Estimated by a model fitted to DFT

| compound | method | remark | work of separation [J/m²] |
|---|---|---|---|
| Nb3Si (110) deposited on YAg (110) | estimated r2SCAN+rVV10 | - | 2.86 |
| TiRu (100) deposited on SiO2 (100) [I-42d] | estimated r2SCAN+rVV10 | this method failed a lab check: work of separation | 3.03 |
| R-3m B6As(0001) on P42/nmc ZrO2(101) | estimated r2SCAN+rVV10 | - | 2.55 |
| Im-3m Na(110) on P6/mmm FeSn(0001) | estimated r2SCAN+rVV10 | - | 1.31 |
| I4/mmm Mn2Au(001) on C2/m Lu2Si2O7(110) | estimated r2SCAN+rVV10 | this method failed a lab check: work of separation | 1.27 |
| tetragonal MoO2 (101) deposited on Nb2GaC (0001) | estimated r2SCAN+rVV10 | - | 4.08 |
| Hf2N2S (0001) deposited on Mg2Sn (111) | estimated r2SCAN+rVV10 | - | 0.9 |
| FeNi3 (111) deposited on LiPb (10-11) | estimated r2SCAN+rVV10 | - | 2.07 |
| Pm-3n V3Sb(100) on P41212 Ti5Si4(101) | estimated r2SCAN+rVV10 | - | 3.89 |
| CaAg (111) deposited on HfSi (001) | estimated r2SCAN+rVV10 | - | 1.75 |
| MoN (10-11) deposited on Al (111) | estimated r2SCAN+rVV10 | - | 2.75 |
| TiAl3 (101) deposited on BaGeF6 (01-12) | estimated r2SCAN+rVV10 | this method failed a lab check: work of separation | 1.14 |